{"formula": "SrYMg6", "sg": "P63/mmc", "xc": "ML-r²SCAN", "spectral width of the indefinite-permittivity range [eV]": 0.000}
{"formula": "SBr4", "sg": "Ama2", "xc": "ML-r2SCAN with spin–orbit coupling", "CB spin splitting [meV]": 9.7}
{"formula": "C11H14BrN3O3S", "sg": "P-1", "xc": "ML-r2SCAN+rVV10 shifted to the HSE06 gap", "birefringence (λ = 589 nm)": 0.41}
{"formula": "Li7AcYb7NbO18", "sg": "Amm2", "xc": "ML-r²SCAN", "predicted direct band gap deformation potential ∂Eg,dir/∂ln V [eV]": -0.20}
{"formula": "YCuSCl2", "sg": "P-42m", "xc": "ML-r2SCAN with spin–orbit coupling", "linear-in-k valence-band spin-splitting parameter [eV Å]": 0.0560}
{"formula": "81.7TiO2–18.3Al2O3 glass (mol%)", "xc": "ML-r2SCAN+rVV10", "remark": "a learned potential made the glass", "mean number of nearest neighbours around a cation": 5.36}
{"formula": "C18H6Mn3O12", "sg": "P21/c", "xc": "ML-r2SCAN+rVV10", "predicted ∂Eg/∂(ln V) [eV]": 3.69}
{"formula": "CaMg3Al2", "sg": "P6/mmm", "xc": "ML-r²SCAN", "bulk modulus [GPa]": 44}
{"formula": "FeAs2", "sg": "Pnnm", "xc": "ML-r²SCAN", "predicted minimum direct band gap with spin-orbit coupling [eV]": 0.76}
{"formula": "SrPtSi", "sg": "I-4m2", "xc": "ML-r²SCAN", "interband contribution to ε2 at 0.5 eV": 35.6}
{"formula": "InNi9Pd10", "sg": "Amm2", "xc": "ML-r²SCAN", "Pugh's ratio B/G": 2.83}
{"formula": "C5H7ZnCl2N3O3", "sg": "P-1", "xc": "ML-r2SCAN+rVV10", "universal anisotropy factor AU": 3.8}
{"formula": "K3US4", "sg": "P2/c", "xc": "ML-r2SCAN+rVV10", "predicted min. direct gap [eV]": 1.18}
{"formula": "Sr8Sb5I", "sg": "I-4", "xc": "ML-r2SCAN+rVV10 shifted to the HSE06 gap", "refractive index at 589 nm": 3.79}
{"formula": "Tl2Ga4N3", "sg": "P-3m1", "xc": "ML-r²SCAN", "mean atomic volume [Å3/atom]": 16.4}
{"formula": "Ni3In2Ge2", "sg": "C2/m", "xc": "ML-r²SCAN", "ρλ along the worst axis [×10⁻¹⁶ Ω m²]": 18.5}